Estimated by a model fitted to DFT

NbP(001)/SnO2(110); ML-r2SCAN+rVV10 (remark: this method failed a lab check: work of separation); ideal work of separation (W_sep): 3.58 J m⁻²
Ag(111) on top of MoSi-terminated Mo3Si(001); ML-r2SCAN+rVV10 (remark: this method has passed no lab check, and failed one on pairs that react); separation work: 2.51 J m⁻²
Im-3m W(100) on I-42d AgInTe2(110); ML-r2SCAN+rVV10 (remark: this method failed a lab check: work of separation); ideal work of separation (W_sep): 2.59 J m⁻²
CrO2(101)/TaNi3(100); ML-r2SCAN+rVV10; ideal work of separation (W_sep): 3.3 J m⁻²